# Properties predicted by machine learning (not first-principles results)

WGe$_3$ (#225) | ML-PBEsol + SOC | electrical resistivity at 300 K 37.0 μΩ-cm
ZnAg$_6$Br$_8$ (#148) | ML-DFT-r2SCAN | bulk elastic modulus 28.5 GPa
AgPd$_2$Mg$_7$ (#25), neutral missing Pd atom (v$_{\mathrm{Pd}}$), Pd-rich regime | ML-DFT-r2SCAN | ΔE$_f$ 1.86 eV
Ge$_{0.08}$Sb$_{0.1}$Te$_{0.82}$ glass | ML-r2SCAN+D3 (remark: a learned potential made the glass) | ΔE$_f$ 0.07 eV per atom